Machine-learning estimates, not calculations

Compound  Space group  System  Functional  Result
BN  F-43m  Si on B's site next to interstitial Li  ML-DFT-HSE06  pairing energy ((Si(B)-Li(i))^× formed from Si(B)^• + Li(i)′, positive means attraction) 2.55 eV
theta-Al2O3  C2/m, monoclinic  nearest-neighbor Nb(Al)–Ti(Al) pair  ML-predicted DFT-HSE06  pairing energy ((Nb(Al)-Ti(Al))^••• formed from Nb(Al)^•• + Ti(Al)^•, positive means attraction) -0.89 eV